Task: estimate the ML-r2SCAN+rVV10 shifted to the HSE06 gap result for RbTi2Ge2Br11 (P31c).
Answer: refractive index at 589 nm (along c) 2.21

Task: estimate the ML-r2SCAN shifted to the HSE06 gap result for CeRuH6 (R-3m).
Answer: refractive index at 589 nm (along c) 4.00

Task: estimate the ML-r2SCAN+rVV10 shifted to the HSE06 gap result for CsMgPS4 (I4/mcm).
Answer: refractive index at 589 nm (along c) 2.04

Q: What does ML-r2SCAN+rVV10 shifted to the HSE06 gap give for CuGa2RhS5 (P1)?
A: The refractive index at 589 nm (along c) is 3.41.

Task: estimate the ML-r2SCAN shifted to the HSE06 gap result for Sr7Hf(BO3)6 (R-3).
Answer: refractive index at 589 nm (along c) 1.72

Task: estimate the ML-r2SCAN+U+rVV10 shifted to the HSE06 gap result for Na2MoBr5H (Fmm2).
Answer: refractive index at 589 nm (along c) 2.09

Q: What does ML-r2SCAN shifted to the HSE06 gap give for Cs2FPO3 (C2/m)?
A: The refractive index at 589 nm (along c) is 1.58.

Task: estimate the ML-r2SCAN shifted to the HSE06 gap result for K4SrThAlF13 (C2/c).
Answer: refractive index at 589 nm (along c) 1.44

Task: estimate the ML-r2SCAN+rVV10 shifted to the HSE06 gap result for Fr6Ba2Zr6Mn5Se22 (C2).
Answer: refractive index at 589 nm (along c) 2.77

Q: What does ML-r2SCAN+U shifted to the HSE06 gap give for Ra2LiCo2Br2F7 (I-4m2)?
A: The refractive index at 589 nm (along c) is 1.67.

Q: What does ML-r2SCAN shifted to the HSE06 gap give for MgRhF6 (R-3)?
A: The refractive index at 589 nm (along c) is 1.82.

Task: estimate the ML-r2SCAN+rVV10 shifted to the HSE06 gap result for Ba2ZnHfSe5 (Cmc2_1).
Answer: refractive index at 589 nm (along c) 2.79